{"compound": "ScSi/β-Ga₂O₃ (001) stack", "method": "ML-r2SCAN with HSE06 band edges", "remark": "this method failed a lab check", "ΦBn [eV]": -0.10}